Estimated by a model fitted to DFT

Q: What does ML-estimated r²SCAN+rVV10 give for CsCl-type NdHg(111) on rhombohedral NiBr2(0001) (remark: this method failed a lab check: work of separation)?
A: The work of separation is 0.91 J/m².

Q: What does ML-estimated r²SCAN+rVV10 give for rhombohedral Ti5Al2C3(0001) on B2 ErMg(100)?
A: The work of separation is 2.97 J/m².

Q: What does ML-estimated r²SCAN+rVV10 give for anti-ThCr2Si2-type Gd2BiO2(103) on B2 TiTc(111)?
A: The work of separation is 2.56 J/m².

Q: What does ML-estimated r²SCAN+rVV10 give for tetragonal CuAl2(110) on CsCl-type LiTl(110)?
A: The work of separation is 1.44 J/m².

Task: estimate the ML-estimated r²SCAN+rVV10 result for C15 NdMg2(111) on hexagonal Tm(0001).
Answer: work of separation 2.19 J/m²

Task: estimate the ML-estimated r²SCAN+rVV10 result for P42/mnm SnO2(110) on P41212 TeO2(100).
Answer: work of separation 0.67 J/m²

Q: What does ML-estimated r²SCAN+rVV10 give for cubic TiW(100) [bcc (100)] on tetragonal NaMgAs(001) (remark: this method failed a lab check: work of separation)?
A: The work of separation is 0.8 J/m².

Task: estimate the ML-estimated r²SCAN+rVV10 result for P63/mmc VP(10-10) on Pnma CoB(110).
Answer: work of separation 3.87 J/m²

Q: What does ML-estimated r²SCAN+rVV10 give for orthorhombic CaAg(010) on hexagonal SrIn2P2(0001) (remark: this method failed a lab check: work of separation)?
A: The work of separation is 1.69 J/m².

Q: What does ML-estimated r²SCAN+rVV10 give for the lithium niobate-type LiNbO3(11−20)–Al(111) interface (remark: this method failed a lab check: a work of adhesion's change between two substrates)?
A: The work of separation is 1.29 J/m².

Task: estimate the ML-estimated r²SCAN+rVV10 result for P63/mmc Hf2S(0001) on C2/m NbSb2(10-1).
Answer: work of separation 2.67 J/m²

Task: estimate the ML-estimated r²SCAN+rVV10 result for fcc Th(110) on orthorhombic BaPd(010).
Answer: work of separation 1.34 J/m²

Task: estimate the ML-estimated r²SCAN+rVV10 result for rhombohedral Ni3Se2(10-11) on cubic BaZrO3(100) (remark: this method failed a lab check: work of separation).
Answer: work of separation 0.95 J/m²

Q: What does ML-estimated r²SCAN+rVV10 give for P-62m Pt2Ge(10-10) on Pnnm FeAs2(010) (remark: this method failed a lab check: work of separation)?
A: The work of separation is 2.13 J/m².

Q: What does ML-estimated r²SCAN+rVV10 give for the scheelite-type PbWO4(101)–V(110) interface (remark: this method failed a lab check: a work of adhesion's change between two substrates)?
A: The work of separation is 2.14 J/m².

Task: estimate the ML-estimated r²SCAN+rVV10 result for P63/mmc V2AlC(0001) on Pm-3m CsCl(100) (remark: this method failed a lab check: work of separation).
Answer: work of separation 0.93 J/m²

Task: estimate the ML-estimated r²SCAN+rVV10 result for C2 Ni5Ge3(110) on P63/mmc Sr(10-11).
Answer: work of separation 2.19 J/m²

Task: estimate the ML-estimated r²SCAN+rVV10 result for Im-3m Ta(100) on I41/amd HfSiO4(110) (remark: this method failed a lab check: work of separation).
Answer: work of separation 1.69 J/m²

Q: What does ML-estimated r²SCAN+rVV10 give for Fm-3m Co(100) on Pmc21 AlGaN2(010) [wurtzite (10-10)] (remark: this method failed a lab check: work of separation)?
A: The work of separation is 2.43 J/m².

Q: What does ML-estimated r²SCAN+rVV10 give for I4/mcm CuAl2(211) on P-3m1 ZrSe2(0001) (remark: this method failed a lab check: work of separation)?
A: The work of separation is 0.73 J/m².

Q: What does ML-estimated r²SCAN+rVV10 give for Cu3Au-type PaIr3(111) on cubic Rb2S(111) (remark: this method failed a lab check: work of separation)?
A: The work of separation is 1.43 J/m².

Q: What does ML-estimated r²SCAN+rVV10 give for tetragonal ZrO2(100) on monoclinic YTaO4(001)?
A: The work of separation is 1.67 J/m².

Task: estimate the ML-estimated r²SCAN+rVV10 result for cubic LaCd(110) on antiperovskite Ti3InN(100).
Answer: work of separation 2.14 J/m²

Q: What does ML-estimated r²SCAN+rVV10 give for tetragonal Ta5Si3(211) on hexagonal BaAgSb(10-10) (remark: this method failed a lab check: work of separation)?
A: The work of separation is 1.64 J/m².

Q: What does ML-estimated r²SCAN+rVV10 give for orthorhombic PdF4(100) on cubic ZrO2(111)?
A: The work of separation is 1.71 J/m².

Task: estimate the ML-estimated r²SCAN+rVV10 result for β-Mo2N(001) on cubic VN(100).
Answer: work of separation 3.68 J/m²

Q: What does ML-estimated r²SCAN+rVV10 give for defect chalcopyrite ZnIn2Te4(001) on tetragonal MgSiAs2(101)?
A: The work of separation is 1.04 J/m².

Task: estimate the ML-estimated r²SCAN+rVV10 result for D022 NbGa3(101) on trigonal Sm2O2S(01-11) (remark: this method failed a lab check: work of separation).
Answer: work of separation 1.24 J/m²

Q: What does ML-estimated r²SCAN+rVV10 give for cubic Cu3NbS4(100) on orthorhombic Gd3NbO7(010)?
A: The work of separation is 1.01 J/m².

Task: estimate the ML-estimated r²SCAN+rVV10 result for Fm-3m Co(110) on P-3m1 Sb2Te(0001).
Answer: work of separation 2.09 J/m²

Q: What does ML-estimated r²SCAN+rVV10 give for Pm-3m TbHg(110) on P4/nmm Ba2OTe(001) (remark: this method failed a lab check: work of separation)?
A: The work of separation is 0.66 J/m².

Q: What does ML-estimated r²SCAN+rVV10 give for I-4 Ni3P(110) on R-3m B6As(10-11) (remark: this method failed a lab check: work of separation)?
A: The work of separation is 1.99 J/m².